Surrogate-model predictions

MoSe2(0001) with a ZrB2(0001) overlayer by ML-predicted r2SCAN+rVV10 (remark: this method failed a lab check: work of separation) → work of separation 2.43 J/m²
BaS(100) with a SnO2(100) overlayer by ML-predicted r2SCAN+rVV10 → work of separation 0.72 J/m²
Fm-3m TiC(100) on Fm-3m Ni(111) by ML-predicted r2SCAN+rVV10 → work of separation 3.47 J/m²
P21212 Pd7Se4(010) on Fm-3m Ag(100) by ML-predicted r2SCAN+rVV10 → work of separation 2 J/m²
Mo(110) on MoN(10−10) (δ-MoN structure) by ML-predicted r2SCAN+rVV10 (remark: this method has passed no lab check, and failed one on pairs that react) → work of separation 4 J/m²
CaPtF6(01-12) with a K2Te(111) overlayer by ML-predicted r2SCAN+rVV10 → work of separation 0.74 J/m²
I4/mmm Hf3Te2(001) on Pm-3m Ti3InN(100) by ML-predicted r2SCAN+rVV10 → work of separation 1.14 J/m²
Pm-3n Mo3Si(111) on P63/mmc Hf(0001) by ML-predicted r2SCAN+rVV10 → work of separation 4.47 J/m²
Ti2N(110) with a ZrAl3(001) overlayer by ML-predicted r2SCAN+rVV10 → work of separation 3.36 J/m²
MgI2(0001) with a hexagonal NbN(10-12) overlayer by ML-predicted r2SCAN+rVV10 (remark: this method failed a lab check: work of separation) → work of separation 0.47 J/m²
CdAs2O6(10-11) with an AgScSe2(10-10) overlayer by ML-predicted r2SCAN+rVV10 → work of separation 1.21 J/m²
CuAu3(100) with a Cu3Sn(001) overlayer by ML-predicted r2SCAN+rVV10 → work of separation 2.55 J/m²
GaP(111)B with a HfTe5(010) overlayer by ML-predicted r2SCAN+rVV10 (remark: this method failed a lab check: work of separation) → work of separation 0.33 J/m²
PdCoO2(01-15) with a TmAu(110) overlayer by ML-predicted r2SCAN+rVV10 → work of separation 3.62 J/m²
cubic CdS(111)A with a SrCaGe(001) overlayer by ML-predicted r2SCAN+rVV10 → work of separation 1.44 J/m²
ScB12(100) with a Th(111) overlayer by ML-predicted r2SCAN+rVV10 → work of separation 3.62 J/m²
AlGaN2(010) [wurtzite (10-10)] with a VP(10-10) overlayer by ML-predicted r2SCAN+rVV10 (remark: this method failed a lab check: work of separation) → work of separation 1.34 J/m²
PbBr2(001) with a NaYS2(0001) overlayer by ML-predicted r2SCAN+rVV10 → work of separation 0.29 J/m²
OsP2(001) with a TiN(100) overlayer by ML-predicted r2SCAN+rVV10 (remark: this method failed a lab check: work of separation) → work of separation 1.94 J/m²
I4/mcm CuAl2(211) on Imm2 Cu2GeTe3(121) by ML-predicted r2SCAN+rVV10 → work of separation 1.27 J/m²
Pm-3m ErMg(100) on P-31m Ta2N(0001) by ML-predicted r2SCAN+rVV10 → work of separation 3.83 J/m²
Fd-3m Si(111) on Fm-3m Mg2Sn(110) by ML-predicted r2SCAN+rVV10 → work of separation 1.84 J/m²
PbI2(0001) with a NaLuS2(0001) overlayer by ML-predicted r2SCAN+rVV10 → work of separation 0.23 J/m²
C2/m CuAl(001) on R-3m HgIn(10-14) by ML-predicted r2SCAN+rVV10 → work of separation 2.01 J/m²